Calculated results with some random noise added

Crystal & Case & Method & Pairing energy ((N$_\text{Si}$–C$_\text{i}$)$^{•}$ from N$_\text{Si}^{•}$ + C$_\text{i}^{×}$, energy released on pairing) [eV] \\
\hline
c-silicon & N$_\text{Si}$–C$_\text{i}$ complex & approximate HSE & 3.17 \\